# Estimates from a network trained on simulations

| Formula | Method | Remark | ΔVt [V] |
|---|---|---|---|
| amorphous SiO2/HfO2 interface modified by an oxide layer of 50 at.% Pa and 50 at.% Ce on a cation basis | ML-r2SCAN meta-GGA | a learned potential made the glass; this method failed a lab check; the HfO2 is largely crystalline | -0.42 |
| amorphous SiO2/HfO2 with an oxide layer of Sc, at 3.6×10¹⁴ cations/cm² | ML-r2SCAN meta-GGA | a learned potential made the glass; this method failed a lab check; the HfO2 is largely crystalline | -0.12 |
| amorphous SiO2/HfO2 with an oxide layer of 75% Nb and 25% Gd | ML-r2SCAN meta-GGA | a learned potential made the glass; this method failed a lab check; the HfO2 is largely crystalline | -0.19 |
| amorphous SiO2/HfO2 interface modified by an oxide layer of 75 at.% Ga and 25 at.% Ti on a cation basis | ML-r2SCAN meta-GGA | a learned potential made the glass; this method failed a lab check; the HfO2 is largely crystalline | 0.11 |
| amorphous SiO2/HfO2 interface modified by an oxide layer of 75 at.% Ga and 25 at.% Ag on a cation basis | ML-r2SCAN meta-GGA | a learned potential made the glass; this method failed a lab check; the HfO2 is largely crystalline | -0.33 |
| amorphous SiO2/HfO2 interface modified by an oxide layer of 75 at.% Ge and 25 at.% Na on a cation basis | ML-r2SCAN meta-GGA | a learned potential made the glass; this method failed a lab check; the HfO2 is largely crystalline | -0.55 |
| amorphous SiO2/HfO2 interface modified by an oxide layer of 50 at.% Ac and 50 at.% Sm on a cation basis | ML-r2SCAN meta-GGA | a learned potential made the glass; this method failed a lab check; the HfO2 is largely crystalline | -0.56 |
| amorphous SiO2/HfO2 interface modified by an oxide layer of 50 at.% Dy and 50 at.% Yb on a cation basis | ML-r2SCAN meta-GGA | a learned potential made the glass; this method failed a lab check; the HfO2 is largely crystalline | -0.34 |
| amorphous SiO2/HfO2 interface modified by an oxide layer of 50 at.% In and 50 at.% Yb on a cation basis | ML-r2SCAN meta-GGA | a learned potential made the glass; this method failed a lab check; the HfO2 is largely crystalline | -0.17 |
| amorphous SiO2/HfO2 with an oxide layer of Al | ML-r2SCAN meta-GGA | a learned potential made the glass; this method failed a lab check; the HfO2 is largely crystalline | 0.20 |
| amorphous SiO2/HfO2 interface modified by an oxide layer of 50 at.% Ce and 50 at.% Ge on a cation basis | ML-r2SCAN meta-GGA | a learned potential made the glass; this method failed a lab check; the HfO2 is largely crystalline | -0.40 |
| amorphous SiO2/HfO2 interface modified by an oxide layer of 75 at.% Mo and 25 at.% U on a cation basis | ML-r2SCAN meta-GGA | a learned potential made the glass; this method failed a lab check; the HfO2 is largely crystalline | -0.24 |
| amorphous SiO2/HfO2 interface modified by an oxide layer of 50 at.% Sc and 50 at.% Tc on a cation basis | ML-r2SCAN meta-GGA | a learned potential made the glass; this method failed a lab check; the HfO2 is largely crystalline | -0.22 |
| amorphous SiO2/HfO2 interface with 10.9×10¹⁴ cations per cm² (50% Pm, 50% Mg) added as an oxide layer | ML-r2SCAN meta-GGA | a learned potential made the glass; this method failed a lab check; the HfO2 is largely crystalline | -0.47 |
| amorphous SiO2/HfO2 interface modified by an oxide layer of 75 at.% Ac and 25 at.% Ag on a cation basis | ML-r2SCAN meta-GGA | a learned potential made the glass; this method failed a lab check; the HfO2 is largely crystalline | -0.80 |
| amorphous SiO2/HfO2 interface modified by an oxide layer of 50 at.% Dy and 50 at.% Tm on a cation basis | ML-r2SCAN meta-GGA | a learned potential made the glass; this method failed a lab check; the HfO2 is largely crystalline | -0.32 |
| amorphous SiO2/HfO2 interface modified by an oxide layer of 75 at.% Zr and 25 at.% P on a cation basis | ML-r2SCAN meta-GGA | a learned potential made the glass; this method failed a lab check; the HfO2 is largely crystalline | -0.18 |
| amorphous SiO2/HfO2 interface modified by an oxide layer of 75 at.% V and 25 at.% Li on a cation basis | ML-r2SCAN meta-GGA | a learned potential made the glass; this method failed a lab check; the HfO2 is largely crystalline | -0.52 |
| amorphous SiO2/HfO2 interface modified by an oxide layer of 75 at.% Gd and 25 at.% Eu on a cation basis | ML-r2SCAN meta-GGA | a learned potential made the glass; this method failed a lab check; the HfO2 is largely crystalline | -0.45 |
| amorphous SiO2/HfO2 with an oxide layer of 75% Po and 25% Ba | ML-r2SCAN meta-GGA | a learned potential made the glass; this method failed a lab check; the HfO2 is largely crystalline | -1.05 |
| amorphous SiO2/HfO2 interface modified by an oxide layer of 50 at.% B and 50 at.% Be on a cation basis | ML-r2SCAN meta-GGA | a learned potential made the glass; this method failed a lab check; the HfO2 is largely crystalline | 0.00 |
| amorphous SiO2/HfO2 with an oxide layer of 75% Cs and 25% Nd | ML-r2SCAN meta-GGA | a learned potential made the glass; this method failed a lab check; the HfO2 is largely crystalline | -1.83 |
| amorphous SiO2/HfO2 interface modified by an oxide layer of 50 at.% Ho and 50 at.% Dy on a cation basis | ML-r2SCAN meta-GGA | a learned potential made the glass; this method failed a lab check; the HfO2 is largely crystalline | -0.36 |
| amorphous SiO2/HfO2 interface modified by an oxide layer of 50 at.% Lu and 50 at.% Y on a cation basis | ML-r2SCAN meta-GGA | a learned potential made the glass; this method failed a lab check; the HfO2 is largely crystalline | -0.31 |
| amorphous SiO2/HfO2 interface with 3.6×10¹⁴ cations per cm² (50% Dy, 50% Y) added as an oxide layer | ML-r2SCAN meta-GGA | a learned potential made the glass; this method failed a lab check; the HfO2 is largely crystalline | -0.39 |
| amorphous SiO2/HfO2 interface modified by an oxide layer of 75 at.% Pr and 25 at.% Ti on a cation basis | ML-r2SCAN meta-GGA | a learned potential made the glass; this method failed a lab check; the HfO2 is largely crystalline | -0.46 |
| amorphous SiO2/HfO2 interface modified by an oxide layer of 75 at.% Zr and 25 at.% Po on a cation basis | ML-r2SCAN meta-GGA | a learned potential made the glass; this method failed a lab check; the HfO2 is largely crystalline | -0.53 |
| amorphous SiO2/HfO2 interface modified by an oxide layer of 75 at.% Be and 25 at.% Tb on a cation basis | ML-r2SCAN meta-GGA | a learned potential made the glass; this method failed a lab check; the HfO2 is largely crystalline | -0.09 |
| amorphous SiO2/HfO2 interface modified by an oxide layer of 50 at.% Be and 50 at.% W on a cation basis | ML-r2SCAN meta-GGA | a learned potential made the glass; this method failed a lab check; the HfO2 is largely crystalline | 0.01 |
| amorphous SiO2/HfO2 interface modified by an oxide layer of 75 at.% Y and 25 at.% Sm on a cation basis | ML-r2SCAN meta-GGA | a learned potential made the glass; this method failed a lab check; the HfO2 is largely crystalline | -0.42 |
| amorphous SiO2/HfO2 interface modified by an oxide layer of 50 at.% Gd and 50 at.% Pa on a cation basis | ML-r2SCAN meta-GGA | a learned potential made the glass; this method failed a lab check; the HfO2 is largely crystalline | -0.22 |
| amorphous SiO2/HfO2 interface modified by an oxide layer of 75 at.% Cs and 25 at.% Mg on a cation basis | ML-r2SCAN meta-GGA | a learned potential made the glass; this method failed a lab check; the HfO2 is largely crystalline | -1.87 |